an ML model of a learned potential gives amorphous Sb59Sr30Al11 oxide a dens. of 4.39 g/cm^3.